{"compound": "(311) SnTm₂S₄ surface", "space_group": "Fd3̄m", "system": "from the bulk band edges", "method": "ML-DFT (r2SCAN)", "remark": "4f levels left out", "ionization potential [eV]": 4.97}
{"compound": "(112) ZnLiRbBr₄ surface", "space_group": "P2₁/m", "system": "from the bulk band edges", "method": "ML-r2SCAN+rVV10", "ionization potential [eV]": 6.99}
{"compound": "(010) Al₂₂Mg₇O₄₀ surface", "space_group": "Cm", "system": "from the bulk band edges", "method": "ML-DFT (r2SCAN)", "ionization potential [eV]": 6.61}
{"compound": "(101) Au₂BiSBr₃ surface", "space_group": "Pnma", "system": "from the bulk band edges", "method": "ML-hybrid DFT (HSE06)", "ionization potential [eV]": 6.68}